Rough figures, taken from calculations and perturbed at random.

[approximate HSE06] The binding energy (positive if they attract) (between neutral defects) for the (Zn_{Ga} + Ge_{Ga}) complex in GaN is 3.38 eV.
The predicted binding energy (positive if they attract) (between neutral defects) for the (Zn_{Ga} + Fe_{Ga}) complex in beta-Ga₂O₃, using approximate HSE06, is 0.14 eV.
For the (Sn_{Si} + Pt_{Si}) complex in Si, the binding energy (positive if they attract) (between neutral defects) expected from approximate HSE06 is 0.55 eV.
The binding energy (positive if they attract) (between neutral defects) that approximate HSE06 assigns to the (Liᵢ + B_{Si}) complex in Si is about 1.34 eV.
The approximate HSE06 number for the binding energy (positive if they attract) (between neutral defects) of Al on Zn's site next to a vacancy of S in zinc-blende ZnS (F-43m) is about 0.8 eV.
In the case of Ge on Si's site next to Sc on Si's site in 4H-SiC (P63mc), the binding energy (positive if they attract) (between neutral defects) from approximate HSE06 is about -0.40 eV.
Approximate HSE06 | N on O's site next to Y on Hf's site in HfZrO4 (Pc, an ordered alloy) | binding energy (positive if they attract) (between neutral defects) | about 1.87 eV
Within the approximate HSE06 approximation, the binding energy (positive if they attract) (between neutral defects) for the (Sn_{Si} + Bi_{Si}) complex in Si takes the value about -0.30 eV.
Note on the (V_{As} + Sn_{Ga}) complex in GaAs (remark: Sn_Ga–v_As can rearrange into a lower defect; v_As can rearrange into a lower defect): binding energy (positive if they attract) (between neutral defects) with approximate HSE06 is 2.0 eV.
Approximate HSE06 | the (In_{Sn} + F_{O}) complex in rutile SnO₂ (#136) | binding energy (positive if they attract) (between neutral defects) | about 3.21 eV
The binding energy (positive if they attract) (between neutral defects) obtained with approximate HSE06 for N on O's site next to a vacancy of O in β-Ga2O3 (C2/m) is 0.63 eV.
According to approximate HSE06, the binding energy (positive if they attract) (between neutral defects) for Si on Hf's site next to interstitial H in monoclinic HfO2 (P21/c) equals 1.66 eV.
The table lists the approximate HSE06 binding energy (positive if they attract) (between neutral defects) for the (V_{Sn} + Ga_{Sn}) complex in α-SnO (#129) as 1.0 eV.
As for the (Hf_{Ga} + Be_{Ga}) complex in beta-Ga₂O₃ (#12), the binding energy (positive if they attract) (between neutral defects) with approximate HSE06 comes out at 3.7 eV.
If you need the binding energy (positive if they attract) (between neutral defects) for C on Si's site next to interstitial O in diamond cubic Si (Fd-3m), approximate HSE06 gives about 0.81 eV.
[approximate HSE06] The binding energy (positive if they attract) (between neutral defects) for the (Si_{La} + Al_{La}) complex in hexagonal La₂O₃ (#164) is about -0.5 eV.
Approximate HSE06 | the (Hᵢ + N_{Te}) complex in ZnTe | binding energy (positive if they attract) (between neutral defects) | about 3.6 eV
